ML estimates for known or invented materials (not simulated directly).

Crystal & Symmetry & Functional & Elastic constant (C33) [GPa] \\
\hline
NiGaMo₂O₈ & No. 1 & ML-r2SCAN+U & 265 \\
MgSc3Ga3Ni2O12 & Imma & ML-r²SCAN & 284 \\
Ba3La3P5 & R-3c & ML-r2SCAN+rVV10 & 89 \\
Er₂O₂(CN₂) & No. 164 & ML-r²SCAN & 267 \\
La₈Zn₃TeRu₄Au₄ & No. 160 & ML-r²SCAN & 102 \\
Zn₁₂InTcRh & No. 1 & ML-r²SCAN & 156 \\
AgCr₃O₈ & No. 69 & ML-r2SCAN+U & 97 \\
CsKHgWN₃ & No. 5 & ML-r2SCAN+rVV10 & 65 \\
ScRuTeIn & No. 3 & ML-r²SCAN & 140 \\
C₇H₁₀N₂O₅ & No. 4 & ML-r2SCAN+rVV10 & 34 \\
Ni₄FePd₃ & No. 123 & ML-r²SCAN & 245 \\
CaMn2Nb4O12 & Pmn21 & ML-r2SCAN+U & 269 \\